ML-r²SCAN predicts that NdCu2Mn5O12 in Immm (remark: 4f levels left out) has an estimated band gap of 0.00 eV.
ML-r2SCAN+rVV10 gives Ag3Hg3InSb4 in P-43m an estimated band gap of 0.00 eV.